Estimates for ideal, clean interfaces

Within estimated r2SCAN+rVV10, RuAl(110) on ZnO(10−10) (wurtzite structure) (remark: this method failed a lab check: a work of adhesion's change between two substrates) is found to have a work of separation of 1.92 J/m².